Estimates, from a fitted model

For Mn2O4Rb3, the room-temperature ML-estimated highest optical phonon frequency is 571 wavenumbers.
CrRh2P2 sample notes — ML-estimated highest phonon frequency should be 480 cm⁻¹.
-- ML-estimated highest zone-center phonon frequency of CuRb(SO4)2 is 1223 cm⁻¹
Hf3As4 (ML-estimated highest phonon frequency: 258 cm⁻¹)
Note that the room-temperature ML-estimated highest phonon frequency of KLi4O3 is 640 cm^-1.